Estimates, from a fitted model

# ML-estimated elastic constant c12 [GPa]
Al0.4Zn0.6: 54
CoTe6S13: 12.3
Al2Mn3Si3S6O6: 64
CuKBr3: 11.3
PbZn0.55Nb0.45O3: 92
Pd0.92Cu0.08: 146
Au0.1Ir0.9: 220
La1.92Sr0.08PtO4: 142